Surrogate-model predictions

According to estimated r2SCAN+rVV10, a fluorite-type HgF2(111)/cubic K2PtCl6(111) junction has a W_sep of 0.4 J/m2.
According to estimated r2SCAN+rVV10, I4/mcm Ta2Ni(110) on P-3m1 PtSe2(0001) has a W_sep of 2.5 J/m2.
At the estimated r2SCAN+rVV10 level, a L12 ThRh3(100)/orthorhombic Rb2Se3(010) junction (remark: this method failed a lab check: work of separation) shows a W_sep of 2.1 J/m2.
At the estimated r2SCAN+rVV10 level, an antifluorite Rh2P(111)/orthorhombic Al4CO4(110) junction (remark: this method failed a lab check: work of separation) shows a W_sep of 0.8 J/m2.
According to estimated r2SCAN+rVV10, Pm-3m HoTl(111) on P-3m1 PdTe2(0001) has a W_sep of 2.1 J/m2.
According to estimated r2SCAN+rVV10, a SnSe(010) (Cmcm)/hexagonal CaAgAs(10-10) junction has a W_sep of 0.9 J/m2.
At the estimated r2SCAN+rVV10 level, an orthorhombic CaZrO3(001)/tetragonal BaSrTi2O6(100) [perovskite (110)] junction shows a W_sep of 2.7 J/m2.
According to estimated r2SCAN+rVV10, a hexagonal Na3Sb(0001)/cubic InSb(111)A junction has a W_sep of 0.7 J/m2.